Estimated by a model fitted to DFT

{"compound": "InGaZnO₄", "space_group": "P2/m, monoclinic", "system": "scandium replacing indium neighboring phosphorus replacing oxygen, ordered arrangement of the alloy atoms", "method": "surrogate HSE06", "remark": "shallow levels aren't counted", "(+1/0) defect level above the top of the valence band [eV]": 2.06}
{"compound": "rutile SnO₂", "space_group": "P4₂/mnm, tetragonal", "system": "nitrogen replacing oxygen neighboring beryllium replacing tin", "method": "ML-HSE06", "Eb (Be_Sn× + N_O•••• -> (Be_Sn–N_O)••••, positive means attraction) [eV]": 4.2}
{"compound": "beta-Si₃N₄", "system": "barium replacing silicon neighboring boron replacing silicon", "method": "estimated HSE06", "Eb (neutral pair from neutral constituents, positive means attraction) [eV]": 1.87}
{"compound": "cuprite Cu₂O", "system": "cobalt interstitial neighboring a vacancy on the copper sublattice", "method": "estimated HSE06", "Eb (EF at midgap, positive means attraction) [eV]": 2.25}
{"compound": "baddeleyite (ZrO₂)", "system": "tungsten replacing zirconium neighboring titanium replacing zirconium", "method": "estimated HSE06", "remark": "shallow levels aren't counted", "(0/-1) defect level above the top of the valence band [eV]": 3.8}
{"compound": "4H-SiC", "space_group": "P6₃mc, hexagonal", "system": "migration of the titanium interstitial, charge state 0", "method": "estimated r2SCAN", "migration barrier [eV]": 2.66}
{"compound": "GaAs", "system": "yttrium replacing gallium neighboring fluorine replacing arsenic", "method": "ML-HSE06", "Eb (EF at the CBM, positive means attraction) [eV]": 1.26}
{"compound": "cubic Sc2O3", "space_group": "Ia-3", "system": "As on Sc's site next to Nb on Sc's site", "method": "ML-predicted HSE06", "Eb (EF at midgap, positive means attraction) [eV]": 0.47}
{"compound": "ZnSe", "system": "hydrogen interstitial neighboring tellurium replacing selenium", "method": "estimated HSE06", "remark": "shallow levels aren't counted", "(+1/-1) defect level above the top of the valence band [eV]": 1.73}
{"compound": "ferroelectric orthorhombic HfO₂", "system": "tungsten replacing hafnium neighboring boron replacing hafnium", "method": "estimated HSE06", "Eb (EF at the CBM, positive means attraction) [eV]": -1.28}
{"compound": "zircon (ZrSiO₄)", "system": "vacancy on the zirconium sublattice neighboring carbon replacing oxygen", "method": "ML-predicted HSE06", "remark": "shallow levels aren't counted", "(0/-2) defect level above the top of the valence band [eV]": 3.3}
{"compound": "GeO2", "space_group": "P42/mnm", "system": "Al migration by the interstitial mechanism, rutile, charge +1", "method": "ML-r2SCAN", "migration barrier [eV]": 1.31}